README: all listed values are machine-learned estimates of what the stated method would give and should not be cited as calculations or measurements. Some random noise has been added.

With ML-r2SCAN, the segregation energy (final minus initial energy as the dopant leaves the semiconductor interior for the best interface site) for interstitial Nb at the interface that Si(110) forms with Ta3Au (remark: an idealized interface) is -2.4 eV.
Property: binding energy (energy released when two neutral defects form a neutral pair); system: the first-neighbour pair formed by the Zr_i defect and substitutional Bi on the C site in diamond; ML-HSE06 value: 1.73 eV.
For reference, the ML-HSE06 pair dissociation energy (energy needed to split the neutral pair into isolated neutral defects) for the first-neighbour pair formed by Ag at a site normally held by B and Cr at an interstitial site in bulk hexagonal BN is 6.56 eV.
The value we adopt for the ML-r2SCAN segregation energy (negative when the best interface site is more stable than a site inside the semiconductor) of an interface between CaGe and SiGe(001) containing Mg on the Si sublattice (remark: an idealized interface) is -1.3 eV.
The ML-HSE06 number for the defect-pair binding energy of one Mn atom in an interstitial position next to interstitial Zr in 4H-SiC (remark: all defects neutral) is 2.5 eV.
The ML-r2SCAN number for the interfacial dopant segregation energy of ScGa2 on Si(001) with Se occupying one Si site at the interface (remark: an idealized interface) is -2.7 eV.
For the Cr_i defect at the Si(001) face beneath a layer of LaC2 (relaxed from COD 4124622) (remark: an idealized interface), ML-r2SCAN gives the dopant segregation energy (best interface site relative to the semiconductor interior, negative if the interface is preferred) as -1.7 eV.
Q: What is the ML-r2SCAN+rVV10 film-substrate work of separation (including relaxation, with the impurity remaining on the surface where it is more stable) for ε-TaN-type TaN(10-11) coated with Sn(100), with 9.9 O atoms per square nanometre at the boundary (remark: this method has passed no lab check, and failed one on pairs that react)? A: 0.49 J/m2.
In ML-r2SCAN, the relaxed separation work (lower of the values for leaving the impurity on the film or on the substrate) associated with rock salt-type NaF(001) covered first with 9.6 atoms of O per square nanometre and then with W(110) (remark: not checked against measurements) is about 0.2 J/m2.
ML-r2SCAN+rVV10 puts the relaxed work of separation for an overlayer of TiN(001) on NaCl(001) (rock salt structure) with an amount of C equivalent to 0.17 ML at the buried interface (remark: this method failed a lab check: a work of adhesion's change between two substrates) at 0.4 J/m².
The value we adopt for the ML-r2SCAN segregation energy (best interface site versus semiconductor bulk, negative values favour pile-up) of an interstitial Al atom at an interface site in the Ag3Sb (relaxed from COD 1510041)/Si(111) stack (remark: an idealized interface) is -2.3 eV.
For the neutral-pair binding energy for the 1NN complex of substitutional Cd with Co at an interstitial site in germanium, the ML-HSE06 value is 1.0 eV.
Using ML-HSE06, we find that the complex binding energy (sum of the two neutral formation energies minus that of the neutral pair) for germanium with substitutional Mn on the Ge site sitting right next to Se on the Ge sublattice is about 1.7 eV.
Checked the ML-r2SCAN segregation energy per dopant atom for a substitutional In atom at the interface that Si(111) forms with ReSi (relaxed from COD 4124670) (remark: an idealized interface) and got about -1.03 eV.
With the ML-r2SCAN functional, the bulk-to-interface segregation energy for interstitial Fe located at the Si(001)/amorphous Y0.6B0.4O1.5 boundary (remark: an idealized interface; a learned potential made the glass) works out to about 0.29 eV.
What does ML-HSE06 give for the pair dissociation energy (energy needed to split the neutral pair into isolated neutral defects) of substitutional Bi on the Si site in the first coordination shell of the S interstitial in zircon, ZrSiO4? 4.6 eV.
